Estimates, from a fitted model

# ML-estimated band gap [electronvolts]; ML-estimated atomic volume Ω [Å^3]; ML-estimated melting point [K]; ML-estimated formation enthalpy per atom [eV/at.]
YFeOSe 1.45 17.20 1828 -2.11
Zn2GeAs2 0.83 20.5 1030 -0.21
Al1.01Cu0.83S2.17 2.52 17.74 1393 -0.98
Ba0.1In0.9Bi2Te4 0.31 33.1 885 -0.30
YbBi1.94Sb0.06BrO4 2.15 16.85 1370 -2.09
Bi3SbSe7 (P-1, triclinic) 0.76 27.9 936 -0.26
Rb3Ta2Se11 1.63 30.4 945 -0.85
Ag6Ge3O6F11 (Pnma) 2.06 14.04 769 -1.49